CrBaS3 (No. 62), interstitial Cr (Cr_i), in the growth that favours it most; ML-r²SCAN+rVV10 with HSE06 band edges (remark: further charges may be stable); defect formation energy at mid-gap 1.24 eV
GaAlK2Te2Se2 (No. 5), Na at an interstitial site (Na_i); an ML model of the study of a defect (r²SCAN+rVV10, against HSE06's band edges) (remark: further charges may be stable); defect formation energy for a midgap Fermi level, minimized over the allowed atomic chemical potentials 0.90 eV
Ba5CdGePtO9 (No. 3); ML-DFT-HSE06; predicted band gap 3.16 eV
Lu2AsN2(110) slab (No. 139); ML-DFT-r2SCAN; surface energy per unit area 0.91 J/m2
GaBa2O3 (No. 14); ML-DFT-HSE06; ε∞ 3.94
TbHg(111)/SrS(100) interface; ML-r²SCAN+rVV10 with HSE06 band edges (remark: this method failed a lab check; 4f levels left out); electron barrier height 0.28 eV
PtSb(10-11)/Ca2SnO4(010) interface; ML-r²SCAN+rVV10 with HSE06 band edges (remark: this method failed a lab check); electron barrier height 1.56 eV
MgLi2Si(100) slab (No. 215); ML-r²SCAN+rVV10; surface energy per unit area 0.91 J/m2
TiSi2(111) (Fddd)/ZnSe(110) interface; ML-r²SCAN+rVV10 with HSE06 band edges (remark: this method failed a lab check); electron barrier height 0.84 eV
TiGdSbO6 (No. 119); ML-DFT-HSE06; predicted band gap 4.45 eV
a-Mg14.7Al11.6Ta8.5Ge3.9O61.2; an ML model of a learned potential; mass density 4.60 g/cm3
amorphous Mg75Si25 oxide; ML-DFT-HSE06 (remark: a learned potential made the glass); predicted band gap (tail states included) 4.91 eV